Estimates for ideal, clean interfaces

- BaHCl(101) grown on GaP(110): ML-r2SCAN+rVV10 work of separation 0.52 J/m²
- CoCr2O4(100) grown on CuSbS2(001): ML-r2SCAN+rVV10 work of separation 1.14 J/m²
- Li2O(111) grown on Zn2PN3(100): ML-r2SCAN+rVV10 work of separation 0.95 J/m²
- TiTc(110) grown on Nd2O2Te(103): ML-r2SCAN+rVV10 (remark: this method failed a lab check: work of separation) work of separation 1.89 J/m²
- AcOCl(001) grown on SrMg2N2(0001): ML-r2SCAN+rVV10 work of separation 0.22 J/m²
- LiZnN(100) grown on monoclinic ZrO2(11-1): ML-r2SCAN+rVV10 work of separation 1.01 J/m²
- AgScSe2(0001) grown on Li2Te(111): ML-r2SCAN+rVV10 work of separation 0.88 J/m²
- YSi(001) grown on NiF2(100): ML-r2SCAN+rVV10 (remark: this method failed a lab check: work of separation) work of separation 1.04 J/m²